Output of a DFT surrogate for known or invented materials.

ML-r²SCAN+rVV10 predicts that La8As3Se5 (R-3m, No. 166) (remark: probably metallic, and in good metals electrons carry most of the heat) has a theoretical minimum κL of 0.571 W/m·K.